# Approximate values from a learned model for materials that may not exist (not simulated directly)

formula & method & interface dipole [eV] \\
\hline
tetragonal MnF$_{2}$(101) covered by tetragonal TiAl(001) & ML-r²SCAN+rVV10 & 0.4 \\
orthorhombic Ba$_{2}$PdF$_{6}$(100) covered by rhombohedral PtCoO$_{2}$(11-20) & ML-r²SCAN+rVV10 & 0.0 \\
Fm-3m HoAs(100) on P42/mnm SnO2(110), fit 3 & ML-r²SCAN+rVV10 & -1.7 \\
tetragonal CuGaS$_{2}$(101) covered by cubic PdAs$_{2}$(110) & ML-r²SCAN+rVV10 & -0.3 \\
orthorhombic Si$_{2}$N$_{2}$O(100) covered by cubic Ge(110) & ML-r²SCAN+rVV10 & -3.6 \\
cubic Ca$_{3}$PN(110) covered by tetragonal NbGa$_{3}$(112) & ML-r²SCAN+rVV10 & 2.6 \\
tetragonal Ba$_{2}$ZnN$_{2}$(001) covered by hexagonal K$_{3}$Bi(0001) & ML-r²SCAN+rVV10 & 0.8 \\
I-42m Cu2CdSiTe4(001) on F-43m SiC(110) & ML-r²SCAN+rVV10 & -0.7 \\
tetragonal BaTiO$_{3}$(110) covered by monoclinic NbSe$_{3}$(001) & ML-r²SCAN+rVV10 & 0.7 \\
cubic AlAs(100) covered by hexagonal ZnO(0001)A & ML-r²SCAN+rVV10 & -0.8 \\
orthorhombic RbO(001) covered by orthorhombic BeAl$_{2}$O$_{4}$(100), fit 4 & ML-r²SCAN+rVV10 & 2.0 \\
cubic AlAs(110) covered by orthorhombic BaB$_{2}$Se$_{6}$(001) & ML-r²SCAN+rVV10 & -0.2 \\
orthorhombic Na$_{2}$S$_{5}$(001) covered by tetragonal NbP(103) & ML-r²SCAN+rVV10 & 0.4 \\
TiO$_{2}$(101) [P4$_{2}$/mnm] covered by monoclinic Nb$_{2}$O$_{5}$(100) & ML-r²SCAN+rVV10 & 0.6 \\
rhombohedral RbHoO$_{2}$(10-11) covered by hexagonal AlN(11-20) & ML-r²SCAN+rVV10 & 3.4 \\
Pm-3n V3Sb(100) on C2/m GaTe(20-1) & ML-r²SCAN+rVV10 & -0.9 \\
cubic K$_{2}$Pt(111) covered by cubic HfO$_{2}$(110) & ML-r²SCAN+rVV10 & 1.8 \\
rhombohedral GeTe(11-20) covered by TiSi$_{2}$(021) [Cmcm] & ML-r²SCAN+rVV10 & 0.3 \\
tetragonal ThOS(001) covered by trigonal SiTe$_{2}$(0001) & ML-r²SCAN+rVV10 & -0.3 \\
trigonal CaMg$_{2}$Sb$_{2}$(0001) covered by hexagonal Na$_{3}$Sb(10-10) & ML-r²SCAN+rVV10 & -1.0 \\
cubic La$_{2}$Hf$_{2}$O$_{7}$(110) covered by cubic RbCl(100) & ML-r²SCAN+rVV10 & -0.4 \\
hexagonal WSe$_{2}$(0001) covered by cubic Rb$_{2}$S(110) & ML-r²SCAN+rVV10 & -0.8 \\
trigonal SiO$_{2}$(10-10) covered by tetragonal MoSi$_{2}$(001) & ML-r²SCAN+rVV10 & -1.5 \\
tetragonal La$_{2}$O$_{2}$Te(103) covered by hexagonal SrP(10-10) & ML-r²SCAN+rVV10 & -0.3 \\